Source of all values: a machine-learned model estimating the named method's output, not calculations or measurements. Some random noise has been added.

Modelling interstitial Au placed at the amorphous Y$_{0.8}$Al$_{0.2}$O$_{1.5}$-on-Si(100) interface (remark: an idealized interface; a learned potential made the glass) with ML-r2SCAN, one finds that the segregation energy (minimum dopant energy over interface sites minus its energy within the semiconductor) is -2.3 eV.
Note on an interface between Ni$_2$Ge and Si(110) containing a single Sc interstitial (remark: an idealized interface): dopant segregation energy with ML-r2SCAN is -2.3 eV.
The table lists the ML-r2SCAN minimum segregation energy (interface minus semiconductor interior, at the most favourable site) for substitutional B at the interface of Ge(100) with an overlayer of LaSi (FeB type) (remark: an idealized interface) as -0.78 eV.
This section concerns Zn on a host lattice site where W (bcc) meets Ge(110) (remark: an idealized interface), whose best-site segregation energy in ML-r2SCAN is -1.0 eV.
Here the interface segregation energy (lowest-energy interface site minus semiconductor bulk site) for Nb at an interstitial site placed at the Hf$_2$Si-on-SiGe(100) interface (remark: an idealized interface) is given by ML-r2SCAN as about -2.5 eV.
The entry for C at an interstitial site at the Sn/Si(111) interface (remark: an idealized interface) records the ML-r2SCAN interface segregation energy (referenced to the dopant inside the semiconductor, negative if the best interface site attracts it) as -1.1 eV.
For the segregation energy (minimum dopant energy over interface sites minus its energy within the semiconductor) for the ScGe/SiGe(100) heterointerface hosting the N interstitial (remark: an idealized interface), the ML-r2SCAN value is -2.58 eV.
Turning to Zn substituting for Si at the VGe$_2$/SiGe(110) interface (remark: an idealized interface), the ML-r2SCAN segregation energy (dopant energy at the best interface site minus that inside the semiconductor) amounts to -1.0 eV.
For a system consisting of the CuTe (relaxed from COD 1526237)/Si(110) interface with an extra Ni atom between lattice sites (remark: an idealized interface), the ML-r2SCAN solute segregation energy (energy with the dopant at its preferred interface site less that with it in the semiconductor) is -1.6 eV.
ML-r2SCAN | B occupying one Si site at the interface that Si(100) forms with Lu (hcp) (remark: an idealized interface) | dopant segregation energy (positive if the dopant prefers the semiconductor interior to every interface site) | -1.37 eV
If ML-r2SCAN is used for the amorphous Hf$_{0.6}$Mg$_{0.4}$O$_{1.6}$/Si(100) heterointerface hosting a single C interstitial (remark: an idealized interface; a learned potential made the glass), the resulting segregation energy per atom (most stable interface position minus a position inside the semiconductor) is about -1.5 eV.
ML-r2SCAN segregation energy (energy change on moving the dopant from inside the semiconductor to its most stable interface site) for one vanadium atom in an interstitial position where YZn meets Si(100) (remark: an idealized interface): -2.0 eV.
We report the ML-r2SCAN dopant segregation energy for interstitial H at the interface between amorphous Nb$_2$O$_5$ and Si(100) (remark: an idealized interface; a learned potential made the glass) as about -1.3 eV.
Property: solute segregation energy (energy with the dopant at its preferred interface site less that with it in the semiconductor); system: Te on a host lattice site sitting between the amorphous Ge$_{0.3}$Si$_{0.7}$O$_2$ film and the Si(100) surface (remark: an idealized interface; a learned potential made the glass); ML-r2SCAN value: -2.0 eV.
System: C at an interstitial site placed at the Al (fcc)-on-Si(111) interface (remark: an idealized interface); functional: ML-r2SCAN; energy of segregation (dopant at the optimal interface site minus dopant in the semiconductor): about -2.9 eV.
If you need the dopant segregation energy for the Pd_i defect in the interfacial region of VGe$_2$ (CrSi2 type)/Si(100) (remark: an idealized interface), ML-r2SCAN gives -1.9 eV.
The ML-r2SCAN value of the dopant segregation energy (positive if the dopant prefers the semiconductor interior to every interface site) for the C_i defect sitting between the TaGe$_2$ (CrSi2 type) film and the Si(110) surface (remark: an idealized interface) is -2.6 eV.
Next is the In-on-Si substitution at an interface site in the V/SiGe(110) stack (remark: an idealized interface), where ML-r2SCAN puts the interface segregation energy (referenced to the dopant inside the semiconductor, negative if the best interface site attracts it) at -1.15 eV.
